ML estimates for known or invented materials (not simulated directly)

When the GaP0.1875As0.8125–Ga0.6875Al0.3125As heterointerface grown on InP(001) is calculated with ML-HSE06 + spin-orbit coupling (remark: this method failed a lab check), the barrier height for electrons going from GaAs0.8125P0.1875 to Al0.3125Ga0.6875As is 0.2 eV.